Estimates for ideal, clean interfaces

1. P-6m2 TaN(10-11) on P63mc InN(11-20): ML-predicted r2SCAN+rVV10 (remark: this method failed a lab check: work of separation) work of separation 3.71 J/m²
2. PtSe2(0001) [P-3m1] grown on HfO2(101) [P4_2/nmc]: ML-predicted r2SCAN+rVV10 (remark: this method failed a lab check: work of separation) work of separation 0.58 J/m²
3. NbIr(101) [P4/mmm] grown on ScAlN2(110) [Pmc2_1] [wurtzite (10-10)]: ML-predicted r2SCAN+rVV10 (remark: this method failed a lab check: work of separation) work of separation 3.31 J/m²
4. Mg(10-11) [P6_3/mmc] grown on TaB(010) [Cmcm]: ML-predicted r2SCAN+rVV10 work of separation 3.27 J/m²
5. Cr3C2(001) [Pnma] grown on HfSi(210) [Pnma]: ML-predicted r2SCAN+rVV10 work of separation 3.74 J/m²
6. LiGa(111) [Fd-3m] grown on Co2MnSn(111) [Fm-3m]: ML-predicted r2SCAN+rVV10 work of separation 2.82 J/m²
7. NbP(001) [I4_1md] grown on K2PtCl6(100) [Fm-3m]: ML-predicted r2SCAN+rVV10 (remark: this method failed a lab check: work of separation) work of separation 1.91 J/m²
8. PtCoO2(01-12) [R-3m] grown on TiRu(100) [Pm-3m]: ML-predicted r2SCAN+rVV10 work of separation 4.47 J/m²